Estimates for ideal, clean interfaces

Compound & Functional & Remark & Work of separation [J/m²] \\
\hline
CuPd(110)/ZnTiO3(0001) & estimated r2SCAN+rVV10 & this method failed a lab check: a work of adhesion's change between two substrates & 1.2 \\
La2O2Te(101) [I4/mmm] on KZnF3(100) [Pm-3m] & estimated r2SCAN+rVV10 & - & 1.2 \\
Au(111)/LaGaO3(100) & estimated r2SCAN+rVV10 & this method failed a lab check: a work of adhesion's change between two substrates & 0.8 \\
FeCo(110) [Pm-3m] on Ti5Al2C3(0001) [R-3m] & estimated r2SCAN+rVV10 & - & 4.9 \\
Au(100) [Fm-3m] on Cu(110) [Fm-3m] & estimated r2SCAN+rVV10 & - & 2.9 \\
P-3m1 SrMg2N2(0001) on Fm-3m Tl2PtCl6(111) & estimated r2SCAN+rVV10 & - & 0.9 \\
Pd(100) [Fm-3m] on Li3As(0001) [P63/mmc] & estimated r2SCAN+rVV10 & this method failed a lab check: work of separation & 2 \\
Sr(001)/O-ended PtCoO2(01−11) & estimated r2SCAN+rVV10 & this method has passed no lab check, and failed one on pairs that react & 2.8 \\
Li(110)/Nb2C(01−11) & estimated r2SCAN+rVV10 & this method has passed no lab check, and failed one on pairs that react & 2 \\
Ce(001) on Ga2O3(11−20) (corundum structure) & estimated r2SCAN+rVV10 & this method failed a lab check: a work of adhesion's change between two substrates & 3 \\
Ca(111)/B-ended Ta2B(001) & estimated r2SCAN+rVV10 & this method has passed no lab check, and failed one on pairs that react & 2.5 \\
Fm-3m Al(100) on Fm-3m HoAs(100) & estimated r2SCAN+rVV10 & - & 1.3 \\